Surrogate-model predictions

* HfW2 (100) [Fd-3m] on Cu3Au (100) [Pm-3m]: ML-predicted r2SCAN+rVV10 interfacial work of separation 4.45 J m-2
* P6/mmm SrAg5(10-10) on Pm-3m ScPt3(100): ML-predicted r2SCAN+rVV10 interfacial work of separation 2.84 J m-2
* Pm-3m BaMoO3(100) on Cmcm CrB(010): ML-predicted r2SCAN+rVV10 interfacial work of separation 5.63 J m-2
* Pnma TiB(001) on C2/m Ga2O3(100): ML-predicted r2SCAN+rVV10 (remark: this method failed a lab check: work of separation) interfacial work of separation 2.47 J m-2